Rough figures, taken from calculations and perturbed at random

[approximate HSE06 hybrid DFT] corundum Al₂O₃, magnesium hopping between interstitial positions, 2+ charge state: three-dimensional migration energy = 2.41 eV
[approximate HSE06 hybrid DFT] HfO₂ (Pca2₁), aluminum–tantalum defect pair (Al_{Hf}–Ta_{Hf}): pair binding energy for neutral pair from neutral constituents (isolated defects minus complex) = 4.2 eV